# Machine-learning estimates

We ran ML-r2SCAN with HSE06 band edges on a Ni2B contact on ZnO(000-1) (remark: this method failed a lab check) and found that its Schottky barrier Φ_n is -0.09 eV.